Surrogate-model predictions

Zn(0001)–SiC(110) (zinc blende structure) interface
functional: ML-estimated r²SCAN+rVV10
remark: this method failed its lab check
work of separation (WoS): 1.9 J m-2

Zn(0001)–GeO2(101) (rutile structure) interface
functional: ML-estimated r²SCAN+rVV10
remark: this method failed a lab check: a work of adhesion's change between two substrates
work of separation (WoS): 1 J m-2

tetragonal TaO2(100) on hexagonal Pt2B(10-10)
functional: ML-estimated r²SCAN+rVV10
work of interfacial separation: 1.8 J m-2

rhombohedral Ti5Al2C3(0001) on hexagonal NbSi2(0001)
functional: ML-estimated r²SCAN+rVV10
work of interfacial separation: 4.4 J m-2

cubic NaCl(110) on cubic Cu3TaSe4(110)
functional: ML-estimated r²SCAN+rVV10
work of interfacial separation: 0.6 J m-2

A15 Nb3Te(110) on hexagonal CdS(11-20)
functional: ML-estimated r²SCAN+rVV10
remark: this method failed a lab check: work of separation
work of interfacial separation: 2.4 J m-2

P-4m2 CdZnTe2(112) [zincblende (110)] on R-3 MgTiO3(01-12)
functional: ML-estimated r²SCAN+rVV10
work of interfacial separation: 0.3 J m-2

P-6m2 WN(10-12) on Fm-3m NaBr(110)
functional: ML-estimated r²SCAN+rVV10
remark: this method failed a lab check: work of separation
work of interfacial separation: 1.1 J m-2

Fd-3m LaRh2(110) on R-3c LaCuO3(11-20)
functional: ML-estimated r²SCAN+rVV10
work of interfacial separation: 4.1 J m-2

Ti(0001)–CoSi(110) (FeSi structure) interface
functional: ML-estimated r²SCAN+rVV10
remark: this method has passed no lab check, and failed one on pairs that react
work of separation (WoS): 4.2 J m-2

P63/mmc Ru(10-10) on I4/mmm Th2N2Te(101)
functional: ML-estimated r²SCAN+rVV10
remark: this method failed a lab check: work of separation
work of interfacial separation: 1.9 J m-2

orthorhombic IrGe(001) on hexagonal ZnO(11-20)
functional: ML-estimated r²SCAN+rVV10
remark: this method failed a lab check: work of separation
work of interfacial separation: 1.7 J m-2

CsCl-type PrCd(100) on cubic KMgF3(100)
functional: ML-estimated r²SCAN+rVV10
remark: this method failed a lab check: work of separation
work of interfacial separation: 1.1 J m-2

D022 NbGa3(001) on tetragonal CuMnAs(100)
functional: ML-estimated r²SCAN+rVV10
work of interfacial separation: 2.6 J m-2

P63/mmc Dy(0001) on F-43m SiGe(110)
functional: ML-estimated r²SCAN+rVV10
remark: this method failed a lab check: work of separation
work of interfacial separation: 3 J m-2

Pbcn Mo2C(101) on Fdd2 Sr3P4(010)
functional: ML-estimated r²SCAN+rVV10
remark: this method failed a lab check: work of separation
work of interfacial separation: 2.4 J m-2

Cmcm ZrSi(010) on Im-3m K(100)
functional: ML-estimated r²SCAN+rVV10
work of interfacial separation: 1 J m-2

Sc(0001)–Ti-terminated Ti5Si3(0001) (Mn5Si3 structure) interface
functional: ML-estimated r²SCAN+rVV10
remark: this method has passed no lab check, and failed one on pairs that react
work of separation (WoS): 2.9 J m-2

hexagonal La(0001) on tetragonal Ti5Se4(100)
functional: ML-estimated r²SCAN+rVV10
work of interfacial separation: 1.6 J m-2

cubic TiIr3(110) on fcc Co(100)
functional: ML-estimated r²SCAN+rVV10
work of interfacial separation: 4.3 J m-2

Chevrel-phase Mo3Te4(10-11) on cubic TaN(100)
functional: ML-estimated r²SCAN+rVV10
work of interfacial separation: 1.4 J m-2

cubic VN(100) on orthorhombic YCuS2(100)
functional: ML-estimated r²SCAN+rVV10
remark: this method failed a lab check: work of separation
work of interfacial separation: 0.5 J m-2

hexagonal TiSe(10-10) on cubic Ca(111)
functional: ML-estimated r²SCAN+rVV10
work of interfacial separation: 1.4 J m-2

Zr(0001)–LaAlO3(10−10) (rhombohedral perovskite structure) interface
functional: ML-estimated r²SCAN+rVV10
remark: this method failed a lab check: a work of adhesion's change between two substrates
work of separation (WoS): 2.5 J m-2